The numbers that follow are not calculations or measurements: all are machine-learned estimates of what the specified method would give. Some random noise has been added.

Note that the ML-HSE06 defect-defect binding energy for substitutional Ta on the Ge site with a single Sn atom replacing Si as its nearest neighbour in SiGe (F-43m) (remark: all defects neutral) is 0.6 eV.
The ML-HSE06 functional places the complex binding energy (sum of the two neutral formation energies minus that of the neutral pair) for the Cu-on-Si substitution as a nearest neighbour of substitutional S on the Ge site in SiGe, ordered as zinc blende (the real alloy is random) at about 2.2 eV.
[ML-HSE06] The interstitial detachment energy (cost of moving the added interstitial far from the cluster, all species neutral) for Ti at an interstitial site trapped by a complex of one vacancy and four Bi on adjoining lattice sites in Si is about 0.7 eV.
We consider F at a site normally held by Si immediately neighbouring Se on the Si sublattice in Si (Fd-3m), for which the ML-HSE06 binding energy (energy released when two neutral defects form a neutral pair) is 2.3 eV.
For a system consisting of Mn on the Si sublattice next to a single Cl interstitial in silicon, the ML-HSE06 defect binding energy (pair and separate parts all uncharged, positive means bound) is 0.67 eV.
If you need the pair binding energy (energy of the isolated neutral defects minus that of the neutral pair) for one B atom in place of a host Ge atom next to a single Nb interstitial in SiGe, ML-HSE06 gives 1.24 eV.
Note on germanium containing a single Fe interstitial attached to a vacancy whose nearest neighbours include four Be (remark: all defects neutral): interstitial-to-cluster binding energy with ML-HSE06 is about 1.70 eV.
In the ML-HSE06 description of the complex formed when a single Au interstitial joins a monovacancy with one Sn substituted in its first shell in germanium, the trapping energy (energy released when the neutral cluster binds one more neutral interstitial) is 4.0 eV.
